- RaTiO3 (space group P63/mmc, hexagonal): ML-r2SCAN shifted to the HSE06 gap direct absorption coefficient at 589 nm 0.0 per μm
- Hf6N (space group P-31m, trigonal): ML-DFT-r2SCAN reflectivity (650 nm) 51.4 %
- Cr2Se2BrCl (space group Cm): ML-r2SCAN+rVV10 shifted to the HSE06 gap predicted onset–gap separation (E_onset − E_gap) 0.233 eV
- CaTiTeO6 (space group P21, monoclinic): ML-DFT-r2SCAN total integrated IR intensity 8625 km/mol
- tetragonal Dy2O2Te(101)/trigonal Te(10-10) heterojunction: ML-r2SCAN+rVV10 with HSE06 band edges (remark: 4f levels left out) conduction band offset Ec(Dy2O2Te) − Ec(Te) 1.33 eV
- Al4Cr3Ga2Bi3S18 (space group Pmm2, orthorhombic): ML-r2SCAN+rVV10 calculated density 4.22 g/cm3
- RbAs3O6 (space group P21, monoclinic): ML-HSEsol predicted Eg^SOC 5.05 eV
- rhombohedral MgCN2(01-12) with a wurtzite-stannite Cu2ZnSiS4(010) overlayer: ML-r2SCAN+rVV10 interface dipole (ID) 0.75 eV
- V3GeN (space group P-4m2): ML-DFT-r2SCAN normalized volume derivative of the magnetic moment, (V/M)(dM/dV) 6.93
- DyZnGa (space group P-6m2, hexagonal): ML-DFT-r2SCAN largest principal plasma frequency 5.16 eV
- Al2In2CuNi9 (space group P1, triclinic): ML-DFT-r2SCAN minimum plasma frequency 3.24 eV
- La8CoZn2 (space group C2/m, monoclinic): ML-DFT-r2SCAN Young's modulus 31.7 GPa
- TlCr2VO6 (space group R3, rhombohedral): ML-r2SCAN+U valence-band hole effective mass within the ab plane 3.7 mₑ
- AgCd2InS4 (space group Cm, monoclinic): ML-r2SCAN+rVV10 and r2SCAN strongest infrared line wavenumber 242 cm^-1
- ZrIrPt (space group P-62m, hexagonal): ML-DFT-r2SCAN absorption cross section per unit volume of a small sphere in water from 400 to 700 nm 8.65 μm²/μm³
- SrMg(CO3)2 (space group R-3, rhombohedral): ML-r2SCAN+rVV10 Young's modulus 98 GPa
- LaCoC2 (space group Amm2, orthorhombic): ML-DFT-r2SCAN net magnetization 0.000 μB per atom
- BaZn2Sn2 (space group P4/nmm): ML-DFT-r2SCAN interband contribution to ε2 at 2 eV 23.4
- dicalcium germanate (space group I41/amd, tetragonal), neutral Ca monovacancy, at the Ca-rich extreme: ML-DFT-r2SCAN total moment difference (final − initial) 1.84 Bohr magnetons
- Si12Sn3Al (space group Pmmm, orthorhombic): ML-DFT-r2SCAN reflectivity (633 nm) 43.1 %
- NiAl(110)–Nb-terminated aluminium diboride-structured NbB2(0001) interface: ML-r2SCAN+rVV10 (remark: this method failed a lab check) Young's contact angle 0 degrees
- MgSbF6 (space group R-3, rhombohedral): ML-DFT-r2SCAN heat of formation with spin-orbit effects included -2.86 eV/atom
- Na3GaS3 (space group C2/m, monoclinic): ML-r2SCAN + spin-orbit coupling valence-band linear Rashba/Dresselhaus spin-splitting coefficient 0.0000 eV Å
- W6CoSb2 (space group P-62m, hexagonal): ML-r2SCAN+rVV10 magnitude of the spin polarization at the Fermi level 2.9 %
- Nb4ZnAlC2 (space group P-6m2): ML-DFT-r2SCAN K 175 GPa
- Ca3InAl3 (space group C2/m, monoclinic): ML-DFT-r2SCAN reflectivity (633 nm) 57.4 %
- GdPdGe (space group Pnma): ML-DFT-r2SCAN interband contribution to ε2 at 2 eV 14.1
- Sr3Ca2Mg6Si2As10 (space group P-1, triclinic), 300 K: ML-r2SCAN+rVV10 coherence contribution to lattice thermal conductivity in percent 15.8
- Fe(110) on CuAlO2(01−12) (delafossite structure): ML-r2SCAN+rVV10 (remark: this method failed a lab check) W_adh (upper limit 2 × metal surface energy) 1.85 J/m²
- Lu3(TeO3)4F (space group P63): ML-DFT-r2SCAN effective mass of holes in the c direction 4.5 mₑ
- CrCo3F12 (space group P21/m, monoclinic): ML-DFT-r2SCAN highest infrared intensity among the vibrational modes 1239 km/mol
- LaPd8P2 (space group C2/m): ML-DFT-r2SCAN elastic constant C13 116 GPa